Q: What does ML-r2SCAN give for Mo$_{2}$LaRbO$_{8}$ (C2/m, No. 12)?
A: The F$_{vib}$ including zero-point energy at 200 K is 47.7 meV atom⁻¹.

Q: What does ML-r2SCAN give for AlPt$_{2}$Ge (Fmmm, No. 69)?
A: The F$_{vib}$ including zero-point energy at 200 K is 2.3 meV atom⁻¹.